{"compound": "WCo3", "space_group": "P63/mmc", "method": "ML-r2SCAN", "remark": "without LO-TO splitting", "top zone-centre optical mode [1/cm]": 293}
{"compound": "Ca1 Cu3 Li1 O12 Os3", "space_group": "R-3", "method": "ML-r²SCAN+U", "remark": "without LO-TO splitting", "top zone-centre optical mode [1/cm]": 749}
{"compound": "Ni3 O8", "space_group": "R-3", "method": "ML-r2SCAN", "remark": "without LO-TO splitting", "top zone-centre optical mode [1/cm]": 976}
{"compound": "Cd1 Te4 Y2", "space_group": "R-3m", "method": "ML-r²SCAN+rVV10", "remark": "without LO-TO splitting", "top zone-centre optical mode [1/cm]": 189}
{"compound": "Ba7 Ge2 Hg1 S10 Te2", "space_group": "Pccn", "method": "ML-r²SCAN+rVV10", "remark": "without LO-TO splitting", "top zone-centre optical mode [1/cm]": 404}
{"compound": "F6 Ga1 In2", "space_group": "P-1", "method": "ML-r²SCAN+U", "remark": "without LO-TO splitting", "top zone-centre optical mode [1/cm]": 542}
{"compound": "ordered Sn0.75Ge0.25S2", "space_group": "Cc", "method": "ML-r²SCAN+rVV10", "remark": "without LO-TO splitting", "top zone-centre optical mode [1/cm]": 408}
{"compound": "As1 Sb1 Se3", "space_group": "Pnma", "method": "ML-r²SCAN+rVV10", "remark": "without LO-TO splitting", "top zone-centre optical mode [1/cm]": 241}